Approximate values from a learned model for possibly hypothetical materials (not simulated directly):

Co₂PdSc₃ [No. 123] by ML-r2SCAN -> density 6.1 g/cm³
CoGe₄Pt₁₁ [No. 25] by ML-r2SCAN -> total magnetic moment per atom 0.00 Bohr magnetons per atom
AlIr₂W [No. 123] by ML-r2SCAN -> elastic constant C33 448 GPa
Hf₂S₆Si₃Te₄ [No. 72] by ML-r2SCAN+rVV10 -> cell volume per atom 28 Å3/atom
Ga₂O₇Sb₂Sr [No. 62] by ML-r2SCAN -> cohesion energy 4.7 eV atom⁻¹
C7H15N3O5 [P21] by ML-r2SCAN+rVV10 shifted to the HSE06 gap -> long-wavelength refractive index 1.59
GaP [No. 186], Ga_P by ML-HSE06 (remark: further charges may be stable) -> (+/0) CTL below the CBM 1.8 eV
LaGaCo4Sn12Ir4 [P4/nmm] by ML-r2SCAN -> cohesion energy 4.5 eV atom⁻¹
Al₂CMn₂S₄ [No. 12] by ML-r2SCAN -> real part of the dielectric constant at a wavelength of 633 nm 8
BCr₃Si₅ [No. 47] by ML-r2SCAN -> vibrational free energy at 50 K 66 meV per atom
film of Pd(001) on C-terminated MoC(0001) (tungsten carbide type) by ML-r2SCAN+rVV10 (remark: this method failed a lab check) -> wetting angle 0 deg
BiCa₂In₃O₈ [No. 160], T = 300 K by ML-r2SCAN -> C_V/V 2.3 MJ/(m³ K)